Estimates from a network trained on simulations for possibly hypothetical materials (not first-principles results)

- tetragonal Ba4Mn3NbO12 (P42/nbc): ML-r2SCAN Curie–Weiss temperature 363 K
- trigonal Al4Ca3Ni2O12 (P3m1): ML-r2SCAN+U max. atomic moment 1.62 μB
- La4N3 (I-43d): ML-r2SCAN universal anisotropy index A^U 0.154
- Cu2FeAlO6 (P21/c), neutral O vacancy: ML-r2SCAN vacancy-induced change in total magnetic moment 0.025 μB
- triclinic GaK6S11Si3 (P-1): ML-HSE06 refractive index 1.88
- monoclinic Ag4CdS7Si2 (Cc), Fe substituting for Si, in the growth that favours it most: ML-r2SCAN with HSE06 band edges (remark: further charges may be stable) formation energy (charge 0, Fermi level at VBM) 0.73 eV
- trigonal GaPO4(0001)/P-AuBr(001) stack: ML-r2SCAN+rVV10 interfacial dipole 1.39 eV
- tetragonal Ni3O25Sc6V12 (P4122): ML-r2SCAN+U Debye temperature from the mean lattice vibrational frequency 693 K